a-HfO2/Ga interface, interfacial oxygen 7 nm⁻² by ML-DFT (r2SCAN) (remark: a learned potential made the glass) → work of separation W_sep without relaxation 3.06 J/m²
Sc2BiAs (space group #194) by ML-r2SCAN+rVV10 → modulus of rigidity (G) 46.3 GPa
Ra2HCl2F (space group P4/nmm) by ML-DFT (r2SCAN) → ΔHf -2.69 eV atom⁻¹
Ru5ZnSn6 (space group #71) by ML-DFT (r2SCAN) → modulus of rigidity (G) 76 GPa
RhTe2–GaTe monolayer interface by ML-r2SCAN+rVV10 with HSE06 band edges (remark: this method failed a lab check) → barrier height ΦBn 1.07 eV
interface of Ga0.0625In0.9375As with AlSb0.875As0.125 grown on InAs(110) by ML-HSE06+SOC (remark: this method failed a lab check) → conduction band lineup (AlAs0.125Sb0.875 measured from In0.9375Ga0.0625As) 1.37 eV
a-HfSiO4/crystalline Ti3Zn interface, interfacial oxygen 2 nm⁻² by ML-DFT (r2SCAN) (remark: a learned potential made the glass) → work of separation W_sep without relaxation 2.78 J/m²
interface of PbTi0.75Hf0.25O3 with SrSnO3 grown on SrTiO3(001) by an ML model of a dielectric-dependent hybrid+SOC (remark: this method failed a lab check) → valence band lineup (PbHf0.25Ti0.75O3 measured from SrSnO3) 1.82 eV
Y3IrO (001) (space group #63) by ML-DFT-PBEsol → work function φ 2.88 eV
CaAu10Al2 (space group Fmmm) by ML-DFT (r2SCAN) → estimated bandgap 0.00 eV
BeAl3As3S (010) (space group #31) by ML-DFT (r2SCAN) → surface formation energy 0.54 J/m²
Au(110) (Fm-3m) on top of NaCl(100) (Fm-3m) by ML-r2SCAN+rVV10 with HSE06 band edges (remark: this method failed a lab check) → barrier height ΦBn 3.10 eV
CaFeO2 (space group P-421m) by ML-r2SCAN+U → average linear thermal expansion coefficient at room temperature 9.1 ppm/K
Mo2Sb2O11 (space group #155), pair of Mo_Sb and Sb_Mo antisite defects, charge: 0 by ML-DFT (r2SCAN) → energy cost of swapping two nearby atoms 2.35 eV
Ag2CdSnS4 (space group #6) by ML-hybrid DFT (HSE06) → estimated bandgap 0.37 eV
LiBa2ReN4 (space group P21/m) by ML-DFT (r2SCAN) (remark: without LO-TO splitting) → highest Γ-point phonon frequency 954 cm-1